Learned estimates of DFT results for possibly hypothetical materials (not simulated directly)

## Si0.31As0.26Se0.43 glass
ML-r²SCAN with HSE06's shift results
remark: a learned potential made the glass; this method failed a lab check
estimated Tauc gap: 1.94 eV

## MoNi3/indium phosphide (001) contact
ML-DFT (r2SCAN) results
interfacial energy σ: 0.20 J/m²

## W2SeS3 (Pm, #6), Cu atom occupying a W lattice site
ML-DD-RSH-CAM results
remark: further charges may be stable
acceptor ionization energy (0/1-): 0.47 eV

## SnAg2CaTe2O2 (C2, #5)
ML-hybrid DFT (HSE06) results
estimated energy gap: 1.00 eV